Machine-learning estimates, not calculations

- orthorhombic ZrPtGe(001)/monoclinic Ni₃Sn₄(201̄) interface: ML-r²SCAN+rVV10 ideal work of separation 2.6 J/m²